Machine-learning estimates, not calculations

ML-HSE06 run on TiO2 in I41/amd, +1 state of interstitial Re atoms, anatase finished: rate-limiting migration barrier = 1.92 eV
ML-predicted HSE06 run on InGaZnO4 in P2/m, aluminum replacing a gallium atom paired with substitutional niobium on the zinc sublattice, an ordered alloy finished: binding energy of the neutral pair = 0.04 eV
estimated HSE06 run on rutile SnO2 in P42/mnm, magnesium replacing a tin atom paired with magnesium on the tin site (remark: shallow levels aren't counted) finished: CBM-referenced depth of ε(+1/0) = 2.75 eV
ML-predicted HSE06 run on 3C-SiC, P on Si's site next to interstitial N (remark: shallow levels aren't counted) finished: thermodynamic +2/+1 level above the valence band = 0.3 eV